Output of a DFT surrogate (not calculations)

We ran ML-hybrid DFT (HSE06) on the (311) surface of MgZn3Se4 (P-43m) (from the bulk band edges) and found that its ionisation energy is 6.36 eV. We ran ML-DFT (r2SCAN) on the (011) surface of Na2CaZrGe3O10 (Imm2) (from the bulk band edges) and found that its ionisation energy is 6.77 eV. We ran ML-hybrid DFT (HSE06) on the (101) surface of KTaO3 (P4/mbm) (from the bulk band edges) and found that its ionisation energy is 6.86 eV. When a Mg₅Be₅Po₂Te₈(1 0 3̄) slab (P2₁) (from the bulk band edges) is calculated with ML-DFT (r2SCAN), the ionisation energy is 5.49 eV. We ran ML-DFT (r2SCAN) on the (010) surface of Ba3O4 (Pbam) (from the bulk band edges) and found that its ionisation energy is 2.99 eV. When the (010) surface of Ba3InAsP2 (Cmce) (from the bulk band edges) is calculated with ML-hybrid DFT (HSE06), the ionisation energy is 3.15 eV. We ran ML-r²SCAN+rVV10 on a RbCeAuSe₃(0 1 0) slab (Cmcm) (from the bulk band edges) and found that its ionisation energy is 3.13 eV. When a MgRuF₆(101̄4) slab (R3̄) (from the bulk band edges) is calculated with ML-DFT (r2SCAN), the ionisation energy is 7.55 eV.